LiBCl₄ (space group P3₁21) | ML-r2SCAN meta-GGA | highest LO phonon frequency at Γ 778 cm-1
BaFeP₂O₇ (space group C2/c) | ML-r²SCAN+U | highest LO phonon frequency at Γ 1223 cm-1
Al₂Ge₃O₉ (space group P321) | ML-r2SCAN meta-GGA | highest LO phonon frequency at Γ 973 cm-1
Al₄Ac₆O₁₅ (space group R3) | ML-r2SCAN meta-GGA | highest LO phonon frequency at Γ 814 cm-1
LiAl3CdGe2O10 (space group F222) | ML-r2SCAN meta-GGA | highest LO phonon frequency at Γ 931 cm-1
ScAs₃S₆ (space group P-1) | ML-r²SCAN+rVV10 | highest LO phonon frequency at Γ 412 cm-1
AsSiI (space group P2₁/c) | ML-r²SCAN+rVV10 | highest LO phonon frequency at Γ 448 cm-1
Rb6PdGe2S8 (space group Cccm) | ML-r²SCAN+rVV10 | highest LO phonon frequency at Γ 409 cm-1
Mn₂Fe₂Sn₄C₄S₃O₂₄ (space group Pm) | ML-r²SCAN+U+rVV10 | highest LO phonon frequency at Γ 1651 cm-1
Ag2CdGeS4 (space group I-42m) | ML-r2SCAN meta-GGA | highest LO phonon frequency at Γ 398 cm-1
Na₂MgB₆O₁₁ (space group C2/c) | ML-r2SCAN meta-GGA | highest LO phonon frequency at Γ 1600 cm-1
Zn8GaSn2Bi3O16 (space group Cmc21) | ML-r2SCAN meta-GGA | highest LO phonon frequency at Γ 716 cm-1
RbMnHP3O10 (space group C2) | ML-r²SCAN+U | highest LO phonon frequency at Γ 1891 cm-1
Sr₆CoN₅ (space group P6₃/mcm) | ML-r2SCAN meta-GGA | highest LO phonon frequency at Γ 709 cm-1
ZnHf2SnO6 (space group Aem2) | ML-r²SCAN+U | highest LO phonon frequency at Γ 786 cm-1
Ba2La2Ge4O13 (space group C2/c) | ML-r2SCAN meta-GGA | highest LO phonon frequency at Γ 863 cm-1
La₂NpN₄ (space group Pbam) | ML-r2SCAN meta-GGA | highest LO phonon frequency at Γ 681 cm-1
CaBeCr₂O₈ (space group R-3) | ML-r2SCAN meta-GGA | highest LO phonon frequency at Γ 1058 cm-1
cupromolybdite (Cu₃Mo₂O₉) | ML-r²SCAN+U | highest LO phonon frequency at Γ 980 cm-1
C₂H₅CeN₃O₅As (space group P-1) | ML-r²SCAN+rVV10 | highest LO phonon frequency at Γ 3586 cm-1
MgPRhXe₂F₁₆ (space group P-1) | ML-r²SCAN+rVV10 | highest LO phonon frequency at Γ 845 cm-1
Ra₃Sr₉Mo₃WO₂₄ (space group R3) | ML-r2SCAN meta-GGA | highest LO phonon frequency at Γ 808 cm-1
ZnNbO₃F (space group C2/m) | ML-r2SCAN meta-GGA | highest LO phonon frequency at Γ 974 cm-1
Sr4OI6 (space group P63mc) | ML-r2SCAN meta-GGA | highest LO phonon frequency at Γ 359 cm-1
GaB26As27 (space group Fddd) | ML-r2SCAN meta-GGA | highest LO phonon frequency at Γ 827 cm-1
BiFeIn2O6 (space group R3) | ML-r²SCAN+U | highest LO phonon frequency at Γ 604 cm-1
RbGaPH (space group P-1) | ML-r2SCAN meta-GGA | highest LO phonon frequency at Γ 1703 cm-1
Ba₂Sc₂(B₂O₅)(BO₃)₂ (space group P-1) | ML-r2SCAN meta-GGA | highest LO phonon frequency at Γ 1490 cm-1
Sr₂Ag₂TeSF₂ (space group P4mm) | ML-r2SCAN meta-GGA | highest LO phonon frequency at Γ 357 cm-1
Mg₂Mn₃O₈ (space group Pna2₁) | ML-r²SCAN+U | highest LO phonon frequency at Γ 743 cm-1
CdH4P2O6 (space group P-1) | ML-r²SCAN+rVV10 | highest LO phonon frequency at Γ 3017 cm-1
Fe₄OF₇ (space group Cmc2₁) | ML-r2SCAN meta-GGA | highest LO phonon frequency at Γ 683 cm-1